Surrogate-model predictions

Ga (100) (Cmce)/Al4C3 (0001) (R-3m) by ML-r2SCAN+rVV10 (remark: this method failed a lab check: work of separation) => W_sep 0.84 J m-2
Pt3Ge (112) (I4/mcm)/NbTe4 (110) (P4/mcc) by ML-r2SCAN+rVV10 => W_sep 1.5 J m-2
P63/mmc Hf(0001) on R-3c GaF3(0001) by ML-r2SCAN+rVV10 (remark: this method failed a lab check: work of separation) => W_sep 3.07 J m-2
Ama2 Sr2GeSe4(010) on Fd-3m MgSc2S4(110) by ML-r2SCAN+rVV10 => W_sep 1.02 J m-2